# Neural-network predictions for materials that may not exist

ML-r²SCAN+rVV10 run on P4/mmm TaRu(101)/Pm-3m Cu3Au(100) interface (remark: this method failed a lab check) finished: ideal work of separation = 4.00 J/m^2
ML-r²SCAN+rVV10 run on Pn-3m Ag2O(110)/I4/mcm Fe2B(001) interface (remark: this method failed a lab check) finished: ideal work of separation = 3.26 J/m^2
ML-r²SCAN+rVV10 run on P42/mnm TiO2(110) on P6422 TaSi2(10-10) (remark: this method failed a lab check) finished: ideal work of separation = 1.82 J/m^2
ML-r²SCAN+rVV10 run on Pm-3m YAg(110)/I4/mcm Ta2Ni(211) interface (remark: this method failed a lab check) finished: ideal work of separation = 3.32 J/m^2
ML-r²SCAN+rVV10 run on C2/m TaAs2(20-1)/I4/mmm Sr2TiO4(001) interface (remark: this method failed a lab check) finished: ideal work of separation = 0.63 J/m^2
ML-r²SCAN+rVV10 run on F-43m CdSe(100)/R-3m RbTmS2(0001) interface (remark: this method failed a lab check) finished: ideal work of separation = 0.57 J/m^2
ML-r²SCAN+rVV10 run on P4/nmm SnO(001) on P-43m Cu3NbS4(100) (remark: this method failed a lab check) finished: ideal work of separation = 0.60 J/m^2
ML-r²SCAN+rVV10 run on P6_3/mmc RhTe(10-10)/P-3m1 CaZn2P2(0001) interface (remark: this method failed a lab check) finished: ideal work of separation = 0.58 J/m^2